We used a machine-learned model to estimate what the named method would give for every value below; these are not calculations or measurements. Some random noise has been added.

If you need the interfacial segregation energy (energy at the preferred interface site, taking the semiconductor interior as zero) for an interstitial Ag atom at the junction of ScIr and Si(111) (remark: an idealized interface), ML-predicted r2SCAN gives -2.18 eV.
Our ML-predicted r2SCAN estimate of the relaxed work of separation (impurity left on the energetically preferred surface) for the Cu(001)/rutile-type MgF2(110) boundary decorated with 0.46 ML of O (remark: not checked against measurements) is about 0.4 J/m^2.
With exchange and correlation described by ML-predicted r2SCAN+rVV10, the work of adhesion (energy per area to part the interface into relaxed surfaces, leaving the impurity where the energy is lower) for Al-ended 211 MAX-type Ti2AlC(0001) covered first with 7.1 atoms/nm² of O and then with Zn(0001) (remark: this method has passed no lab check, and failed one on pairs that react) is 0.58 J/m^2.
[ML-predicted r2SCAN] The work of separation after relaxation for the Cd(0001)/β-YF3-type YF3(010) junction incorporating 0.45 ML of Zr (remark: not checked against measurements) is 0.77 J/m^2.
Result for the C-Y pair (C_Si–Y_Si) in Si, ML-predicted HSE06 level, binding energy (positive if they attract) (between neutral defects): 1.90 eV.
The entry for Y on Si's site next to interstitial Cr in beta-Si3N4 (P63/m) records the ML-predicted HSE06 pairing energy (> 0 is attractive) for neutral defects as 4.42 eV.
System: a pair made of a Zr substitutional on Mg and a Ca substitutional on Mg in MgO; functional: ML-predicted HSE06; association energy (positive means attraction) for neutral defects: about 0.8 eV.
For reference, the ML-predicted HSE06 interstitial binding energy (relative to the existing neutral cluster and a distant neutral interstitial, positive if bound) for the defect in Si made by adding an extra Ta atom between lattice sites to the vacancy-dopant cluster Mg4V is 2.52 eV.
The E_b (neutral defects, positive = bound) for the complex formed by W replacing Ga and Ti replacing Ga in GaP, according to ML-predicted HSE06, is 0.7 eV.
